Formula; Space group; Method; Result
Y2NHTe; P43212; ML-r2SCAN shifted to the HSE06 gap; efficiency of an ideal solar cell 0.5 μm thick by direct absorption 11 %
SrRh4As3; P4/mmm; ML-r2SCAN; mean interband ε2 from 800 to 2500 nm 27
HfCo2NB; P4/mmm; ML-r2SCAN; resistivity times mean free path along best axis 17 ×10⁻¹⁶ Ω m²
TaV6Ru3Rh15; P63/mmc; ML-r2SCAN; largest atomic moment 0.6 μB
LaAg2GaO4; I222; ML-DD-r2SCANH with spin-orbit coupling; excess of the least direct gap over the band gap by DD-r2SCANH 0.60 eV
W2Rh9Pd; P4/mmm; ML-r2SCAN; interband ε2 (0.75 eV) 89
CaMnV2O8; P-3; ML-r2SCAN+U; mean field temperature 10 K
ordered Ba0.5Ca0.5Zn; P4/mmm; ML-r2SCAN; highest plasma frequency 4.8 eV